Surrogate-model predictions

Crystal  Theory  Remark  Work of separation [J/m²]
hexagonal Sr(10-10) grown on anti-ThCr2Si2-type La2BiO2(101)  estimated r²SCAN+rVV10  -  1.73
tetragonal Ta2B(001) grown on tetragonal VNi3(101)  estimated r²SCAN+rVV10  -  5.25
orthorhombic ScSi(010) grown on hexagonal LaZn5(10-10)  estimated r²SCAN+rVV10  -  2.31
Pm-3m ZrRu(110) on Cmcm LaRh(010)  estimated r²SCAN+rVV10  -  2.28
tetragonal Ta5Si3(101) grown on hexagonal Re(0001)  estimated r²SCAN+rVV10  -  5.04
P63/mmc V2AlC(0001) on Pnma NiSi(111)  estimated r²SCAN+rVV10  -  4.96
hexagonal NbSe2(0001) grown on hexagonal Ti2InN(10-10)  estimated r²SCAN+rVV10  -  1.32
CsCl-type YAg(110) grown on cubic ZrB12(100)  estimated r²SCAN+rVV10  -  3.43
tetragonal MoB(001) grown on rhombohedral Sb(0001)  estimated r²SCAN+rVV10  -  1.4
Ce(001) on LiF(001) (rock salt structure)  estimated r²SCAN+rVV10  this method failed a lab check: a work of adhesion's change between two substrates  0.37
P6422 TaSi2(0001) on Pm-3m ZrIr3(111)  estimated r²SCAN+rVV10  -  5.34
W5Si3-type V5Si3(101) grown on hexagonal Pt2Si3(0001)  estimated r²SCAN+rVV10  -  3.89